formula	functional	remark	result
amorphous Ge25Si28S40Se7	ML-DFT-HSE06	a learned potential made the glass	predicted electronic gap not counting tail states 2.2 eV
Ga–Si–Sb–Te–S glass (13 at.% Ga, 10 at.% Si, 20 at.% Sb, 46 at.% Te and 11 at.% S)	ML-DFT-HSE06	a learned potential made the glass	predicted electronic gap not counting tail states 1.6 eV
SiSrAlScOx glass (Si:Sr:Al:Sc = 60:19:14:7)	ML-DFT-HSE06	a learned potential made the glass	predicted Eg including tail states 5.6 eV
amorphous Sb41Al34Sc25 oxide	ML-DFT-HSE06	a learned potential made the glass	predicted Eg including tail states 4.3 eV
germanium aluminum oxide glass (Al/(Ge+Al) = 0.24)	ML-DFT-r2SCAN	a learned potential made the glass	predicted Eg including tail states 3.6 eV
amorphous Sb70La30 oxide	ML-DFT-r2SCAN	a learned potential made the glass	predicted Eg including tail states 2.9 eV
amorphous As21Si22Ga15S32Se10	ML-DFT-HSE06	a learned potential made the glass	predicted electronic gap not counting tail states 2.4 eV
Ge–Sb–S glass (33 at.% Ge, 28 at.% Sb and 39 at.% S)	ML-r²SCAN+D3	a learned potential made the glass	predicted electronic gap not counting tail states 1.3 eV